{"compound": "Ag2F6Rh", "space_group": "P42/mnm, #136", "system": "neutral vacancy on the F sublattice (V_F), F-rich growth conditions", "method": "ML-r2SCAN", "ΔEf [eV]": 2.97}
{"compound": "Cu3Se5W", "space_group": "P-1, #2", "system": "neutral vacancy on the W sublattice (V_W), W-rich growth conditions", "method": "ML-r2SCAN", "ΔEf [eV]": 3.11}
{"compound": "NbNi2O6Tl", "space_group": "P21/c, #14", "system": "neutral vacancy on the O sublattice (V_O), O-rich growth conditions", "method": "ML-PBEsol", "ΔEf [eV]": 1.97}
{"compound": "Ag3HfLiTe4", "space_group": "P-43m, #215", "system": "neutral vacancy on the Te sublattice (V_Te), Te-rich growth conditions", "method": "ML-r²SCAN+rVV10", "ΔEf [eV]": 2.90}
{"compound": "AlMn2Nb", "space_group": "F-43m, #216", "system": "neutral vacancy on the Nb sublattice (V_Nb), Nb-rich growth conditions", "method": "ML-r2SCAN", "ΔEf [eV]": 1.47}
{"compound": "GeO9Si3Sr", "space_group": "Ama2, #40", "system": "neutral vacancy on the O sublattice (V_O), O-rich growth conditions", "method": "ML-r2SCAN", "ΔEf [eV]": 4.71}
{"compound": "Sr2MgAg7", "space_group": "P-4m2", "system": "neutral Sr vacancy, Sr-rich", "method": "ML-r2SCAN", "ΔEf [eV]": 2.62}
{"compound": "Ga6Ti5V", "space_group": "Immm, #71", "system": "neutral vacancy on the Ga sublattice (v_Ga), Ga-rich growth conditions", "method": "ML-r2SCAN", "ΔEf [eV]": 2.31}
{"compound": "HfNSi", "space_group": "P4/nmm, #129", "system": "neutral vacancy on the Hf sublattice (V_Hf), Hf-rich growth conditions", "method": "ML-r2SCAN", "ΔEf [eV]": 5.07}
{"compound": "CaSc3Se2S2", "space_group": "P4/mmm", "system": "neutral S vacancy, S-rich", "method": "ML-r²SCAN+rVV10", "ΔEf [eV]": 4.65}
{"compound": "Ba2HfO6Zr", "space_group": "P21/c, #14", "system": "neutral vacancy on the O sublattice (V_O), O-rich growth conditions", "method": "ML-r2SCAN", "ΔEf [eV]": 7.10}
{"compound": "O8Sr6Ti", "space_group": "Fm-3m, #225", "system": "neutral vacancy on the Sr sublattice (V_Sr), Sr-rich growth conditions", "method": "ML-r2SCAN", "ΔEf [eV]": 7.73}
{"compound": "Ba2Fe3O8Sc", "space_group": "P4/mmm, #123", "system": "neutral vacancy on the Fe sublattice (V_Fe), Fe-rich growth conditions", "method": "ML-r²SCAN+U", "ΔEf [eV]": 5.17}
{"compound": "Y6MgBeIn2Se14", "space_group": "Cm", "system": "neutral Se vacancy, Se-rich", "method": "ML-r²SCANh", "ΔEf [eV]": 1.95}
{"compound": "Pd15Se2", "space_group": "P-4m2, #115", "system": "neutral vacancy on the Se sublattice (V_Se), Se-rich growth conditions", "method": "ML-r2SCAN", "ΔEf [eV]": 1.86}
{"compound": "CSc6Y", "space_group": "Amm2, #38", "system": "neutral vacancy on the Sc sublattice (V_Sc), Sc-rich growth conditions", "method": "ML-r2SCAN", "ΔEf [eV]": 2.16}